Surrogate-model predictions

With ML-estimated r2SCAN meta-GGA, we obtain for vacancy-mediated molybdenum diffusion on the silicon sublattice in C54 TiSi2 a migration barrier of 1.6 eV.
Calculations on germanium interstitial migration in bulk 2H-WSe2 (+2 charge state) with ML-estimated HSE06 hybrid DFT yield a migration barrier of 1.42 eV.